Estimates for ideal, clean interfaces

[ML-estimated r2SCAN+rVV10] P63/mmc Ta3AlC2(0001) on F-43m AlAs(111)B (remark: this method failed a lab check: work of separation): W_sep = 3.5 J/m^2
[ML-estimated r2SCAN+rVV10] Te(10-10)/CaSO₄(100) interface: W_sep = 0.2 J/m^2
[ML-estimated r2SCAN+rVV10] Pd₄S(110)/VN(100) interface: W_sep = 2.3 J/m^2
[ML-estimated r2SCAN+rVV10] Cmcm ScSi(001) on Pnma NdBO3(101) (remark: this method failed a lab check: work of separation): W_sep = 1 J/m^2
[ML-estimated r2SCAN+rVV10] Zr₅Ge₃(10-10)/Y₂C₃(110) interface: W_sep = 2.8 J/m^2
[ML-estimated r2SCAN+rVV10] Nb₃Si(100)/HgIn(01-12) interface: W_sep = 2.3 J/m^2
[ML-estimated r2SCAN+rVV10] PbSe(100)/KLaS₂(10-14) interface: W_sep = 0.8 J/m^2
[ML-estimated r2SCAN+rVV10] Nd(0001)/CuBSe₂(101) interface (remark: this method failed a lab check: work of separation): W_sep = 2.1 J/m^2
[ML-estimated r2SCAN+rVV10] SrPd₂(100)/ScSb(100) interface: W_sep = 1.7 J/m^2
[ML-estimated r2SCAN+rVV10] Sc(0001) on TaSi2(0001) (C40 structure) (remark: this method has passed no lab check, and failed one on pairs that react): W_sep = 4 J/m^2
[ML-estimated r2SCAN+rVV10] HfH₂(101)/CuS₂(110) interface: W_sep = 2.8 J/m^2
[ML-estimated r2SCAN+rVV10] Rh₂P(100)/TaSi₂(10-10) interface: W_sep = 5.1 J/m^2
[ML-estimated r2SCAN+rVV10] Ti₂InN(0001)/Co₂FeAl(111) interface: W_sep = 5 J/m^2
[ML-estimated r2SCAN+rVV10] TaP(103)/RuAl₂(001) interface (remark: this method failed a lab check: work of separation): W_sep = 2.8 J/m^2
[ML-estimated r2SCAN+rVV10] Ag(111)/Ru₅Si₃(010) interface: W_sep = 2.6 J/m^2
[ML-estimated r2SCAN+rVV10] Nb(110)/YPd₃(110) interface: W_sep = 3.9 J/m^2
[ML-estimated r2SCAN+rVV10] Pnma BeAl2O4(100) on Pnma Sr2Sn(101): W_sep = 2.5 J/m^2
[ML-estimated r2SCAN+rVV10] Sr(111)/Ni₂B(101) (CuAl2 structure) stack (remark: this method has passed no lab check, and failed one on pairs that react): W_sep = 2.7 J/m^2
[ML-estimated r2SCAN+rVV10] Ag₃AsSe₃(11-20)/WSe₂(0001) interface: W_sep = 0.3 J/m^2
[ML-estimated r2SCAN+rVV10] RuAl(110)/Mo₂N(101) (anti-anatase structure) stack (remark: this method has passed no lab check, and failed one on pairs that react): W_sep = 4 J/m^2
[ML-estimated r2SCAN+rVV10] LaAsTe(001)/CaZn₂P₂(10-11) interface: W_sep = 0.8 J/m^2
[ML-estimated r2SCAN+rVV10] NiB(111)/CsF(100) interface (remark: this method failed a lab check: work of separation): W_sep = 0.4 J/m^2
[ML-estimated r2SCAN+rVV10] Pm-3m SmRh(110) on Pmmn Cu3Al(100): W_sep = 2.8 J/m^2
[ML-estimated r2SCAN+rVV10] SiTe₂(01-11)/TaB₂(10-11) interface: W_sep = 1.2 J/m^2
[ML-estimated r2SCAN+rVV10] Fm-3m Cu(110) on R-3c Fe2O3(0001) (remark: this method failed a lab check: work of separation): W_sep = 2.1 J/m^2
[ML-estimated r2SCAN+rVV10] Ni₃Ge(110)/TiAl₃(001) interface: W_sep = 4.7 J/m^2
[ML-estimated r2SCAN+rVV10] PdF₄(100)/BaNiO₃(10-10) interface: W_sep = 1.6 J/m^2
[ML-estimated r2SCAN+rVV10] Si(110)/Gd₃BiO₃(20-1) interface: W_sep = 2.3 J/m^2
[ML-estimated r2SCAN+rVV10] Pb(110)/CuBS₂(101) interface (remark: this method failed a lab check: work of separation): W_sep = 0.9 J/m^2
[ML-estimated r2SCAN+rVV10] Nb(110)/TaC(001) (rock salt structure) stack (remark: this method has passed no lab check, and failed one on pairs that react): W_sep = 3.7 J/m^2
[ML-estimated r2SCAN+rVV10] I41/amd YSi2(101) on Fm-3m Au(110): W_sep = 2.8 J/m^2
[ML-estimated r2SCAN+rVV10] Ru(10-10)/SrZn₂As₂(10-11) interface (remark: this method failed a lab check: work of separation): W_sep = 2.3 J/m^2